Machine-learning estimates for possibly hypothetical materials (not first-principles results):

Within ML-r²SCAN, the (100) surface of InN (Fm-3c) is found to have an ionization energy of 4.59 eV.